Within ML-r2SCAN+rVV10 with HSE06 band edges, InSe monolayer supported on Zn (0001) (remark: this method failed a lab check) is found to have an electron Schottky barrier of 0.2 eV. the 4H-SiC (0001)/ErPt3 interface was studied in ML-r²SCAN, where its specific interfacial energy equals 1.1 J m-2. Within ML-HSE, K2Fe(CO3)2·4H2O (P21/c) is found to have an ε_∞ of 2.3. Within ML-r2SCAN+rVV10 with HSE06 band edges, Sn (110) (I4_1/amd)/AgInSe2 (110) (I-42d) (remark: this method failed a lab check) is found to have an electron Schottky barrier of -0.1 eV. The (11-20) surface of Fr3YbF6 (R-3m) (from the bulk band edges) was studied in ML-HSE, where its VBM depth below vacuum equals 7.1 eV. Within an ML model of an optimally tuned hybrid with spin-orbit coupling, Fr4Na2InFeF12 (Fm-3m) is found to have an estimated VBM–CBM gap of 7.9 eV. Within ML-HSE, Fr2RbHg2F7 (I4/mmm) is found to have an estimated VBM–CBM gap of 3.1 eV. the MoSe2 monolayer–SixTi1−xO2 (x = 0.7) interface was studied in ML-r2SCAN with hybrid band edges (remark: a learned potential made the glass; this method failed a lab check), where its electron tunneling barrier equals 1.1 eV.